Source of all values: a machine-learned model estimating the named method's output, not calculations or measurements. Some random noise has been added.

In the surrogate HSE06 description of the nearest-neighbour pair of the Ru_i defect and one Sb atom in place of a host Si atom in SiGe, ordered as zinc blende (the real alloy is random), the neutral-state binding energy is 0.08 eV.
In the surrogate r2SCAN description of an extra Au atom between lattice sites at the plane of contact between CoSi2 and Ge(001) (remark: an idealized interface), the interfacial dopant segregation energy is -2.7 eV.
Surrogate HSE06 puts the pair binding energy (neutral charge states, negative if unbound) for a pair of adjacent defects in TiO2 (P42/mnm) comprising interstitial Ag and Cr substituting for Ti at 2.5 eV.
For the defect binding energy (pair and separate parts all uncharged, positive means bound) of P at a site normally held by O and La on the Be sublattice on neighbouring sites in wurtzite BeO, surrogate HSE06 yields about 4.9 eV.
For one Cu atom adsorbed on the sheet paired with one Si atom in place of a host S atom at nearest-neighbour distance in monolayer MoS2, surrogate HSE06 gives the binding energy (cost of moving the two defects far apart, all species neutral) as about 2.3 eV.
Surrogate HSE06 | In substituting for Ge and the Sc_i defect side by side in SiGe, ordered as zinc blende (the real alloy is random) | defect binding energy (pair and separate parts all uncharged, positive means bound) | 1.92 eV
The entry for C on a host lattice site located at the Si(111)/Pt boundary (remark: an idealized interface) records the surrogate r2SCAN segregation energy per atom (most stable interface position minus a position inside the semiconductor) as -0.2 eV.
System: the Cu(001)-on-TaN-ended Ta2N(-12-11) (ε-Fe2N structure) interface carrying 7.8e14 atoms/cm² of Cl (remark: not checked against measurements); functional: surrogate r2SCAN; work of separation (relaxed, with the impurity staying on whichever surface gives the lower energy): about 0.10 J/m².
The surrogate HSE06 incremental interstitial binding energy for the Au interstitial added to the vacancy-dopant cluster As2V in Ge (Fd-3m) (remark: all defects neutral) is about 4.1 eV.
Surrogate HSE06 binding energy for the nearest-neighbour configuration of Al on the Si sublattice and a single Cu atom replacing Ge in SiGe (remark: all defects neutral): 0.5 eV.
Going by surrogate HSE06, the pair binding energy (energy of the isolated neutral defects minus that of the neutral pair) for Ba occupying one Ge site as a nearest neighbour of Al on the Ge sublattice in Ge (Fd-3m) should be 1.1 eV.
